Estimates, from a fitted model

The ML-estimated band-gap energy of KNb0.81Sb0.19O3 at room temperature is 3.63 eV. The ML-estimated band-gap energy of Cu2CdGeS2.64Se1.36 at room temperature is 1.55 eV. The ML-estimated band-gap energy of H2Ru2O5 at room temperature is 1.44 eV. The ML-estimated band-gap energy of Sr2SbN3 at room temperature is 2.96 eV.